orthorhombic Ba1 O4 Y2 (Pnma, #62) / ML-r2SCAN / mean linear thermal expansion at 300 K 9.7 ppm/K